Output of a DFT surrogate for known or invented materials (not calculations):

orthorhombic Ag₅Zn₃ (Cmmm) / ML-r²SCAN / imaginary part of the interband dielectric function at 3 eV 6.42
triclinic Nd₅Te₇ (P1̄) / ML-r²SCAN / imaginary part of the interband dielectric function at 3 eV 8.7
orthorhombic Ca₃Rh₃Si₇ (Amm2) / ML-r²SCAN / imaginary part of the interband dielectric function at 3 eV 10.1
Cr2RuPt9 (P4/mmm) / ML-r²SCAN / imaginary part of the interband dielectric function at 3 eV 16.3
Zr2HfRh2 (Immm) / ML-r²SCAN / imaginary part of the interband dielectric function at 3 eV 15.3
hexagonal ScTe₂ (P6₃/mmc) / ML-r2SCAN+rVV10 / imaginary part of the interband dielectric function at 3 eV 8.6
orthorhombic O₅Rh₆Zr (Cmmm) / ML-r²SCAN / imaginary part of the interband dielectric function at 3 eV 11.5
trigonal As₆B₆Ca₇Rh₁₆ (P3̄m1) / ML-r²SCAN / imaginary part of the interband dielectric function at 3 eV 11.2